According to ML-r2SCAN+rVV10 with HSE06 band edges, a native As interstitial in Cs<sub>2</sub>As<sub>6</sub>Te (P-1) (remark: further charges may be stable) has an ε(0/−) − E<sub>v</sub> of 0.77 eV.
At the ML-DD-RSH-CAM level, a Se vacancy defect in MgBe<sub>3</sub>Se<sub>4</sub> (P-43m) (remark: further charges may be stable) shows an ε(0/−) − E<sub>v</sub> of 3.63 eV.
According to ML-hybrid DFT (HSE06), Sn on C's site in C (Fd-3m) (remark: further charges may be stable) has an ε(0/−) − E<sub>v</sub> of 4.01 eV.
According to ML-r2SCAN with HSE06 band edges, Te on Al's site in CuAl3TeS4 (C2) (remark: further charges may be stable) has an ε(0/−) − E<sub>v</sub> of 1.41 eV.
At the ML-DD-RSH-CAM level, a S vacancy defect in Cu<sub>4</sub>HfS<sub>4</sub> (I-42m) (remark: further charges may be stable) shows an ε(0/−) − E<sub>v</sub> of 2.68 eV.
At the ML-hybrid DFT (HSE06) level, a native Mo interstitial in K<sub>2</sub>Cu<sub>2</sub>Mo<sub>4</sub>S<sub>17</sub> (I-42m) (remark: further charges may be stable) shows an ε(0/−) − E<sub>v</sub> of 1.66 eV.
At the ML-hybrid DFT (HSE06) level, an As-on-Se substitution in SiSeS (C2/m) (remark: further charges may be stable) shows an ε(0/−) − E<sub>v</sub> of 1.84 eV.
At the ML-hybrid DFT (HSE06) level, a N-on-Se substitution in InSe (indium(II) selenide) (P6<sub>3</sub>/mmc) (remark: further charges may be stable) shows an ε(0/−) − E<sub>v</sub> of 0.35 eV.
At the ML-r2SCAN with HSE06 band edges level, Ni on Te's site in Cs2CuNbTe4 (C2/c) (remark: further charges may be stable) shows an ε(0/−) − E<sub>v</sub> of 1.12 eV.
According to ML-DD-RSH-CAM, an O vacancy defect in Pb<sub>2</sub>Pt<sub>3</sub>O<sub>8</sub> (C2/m) (remark: further charges may be stable) has an ε(0/−) − E<sub>v</sub> of 1.46 eV.
At the ML-r2SCAN with HSE06 band edges level, an Al-on-Ge substitution in Sr<sub>7</sub>Ge(BO<sub>3</sub>)<sub>6</sub> (R-3) (remark: further charges may be stable) shows an ε(0/−) − E<sub>v</sub> of 1.56 eV.
According to ML-DD-RSH-CAM, a Mg-on-In substitution in In<sub>4</sub>C<sub>2</sub>SeTe (I-4) (remark: further charges may be stable) has an ε(0/−) − E<sub>v</sub> of 0.23 eV.
At the ML-hybrid DFT (HSE06) level, a Zn-on-B substitution in KBO<sub>2</sub> (potassium metaborate) (Cc) (remark: further charges may be stable) shows an ε(0/−) − E<sub>v</sub> of 1.74 eV.
At the ML-r2SCAN+rVV10 with HSE06 band edges level, a native O interstitial in AlVMoO<sub>7</sub> (P-1) (remark: further charges may be stable) shows an ε(0/−) − E<sub>v</sub> of 2.64 eV.
At the ML-hybrid DFT (HSE06) level, a Mg-on-Hg substitution in aktashite (Cu<sub>6</sub>Hg<sub>3</sub>As<sub>4</sub>S<sub>12</sub>) (remark: further charges may be stable) shows an ε(0/−) − E<sub>v</sub> of 1.31 eV.
According to ML-hybrid DFT (HSE06), a native Sb interstitial in Ba(SCSb)<sub>2</sub> (C2/c) (remark: further charges may be stable) has an ε(0/−) − E<sub>v</sub> of 1.06 eV.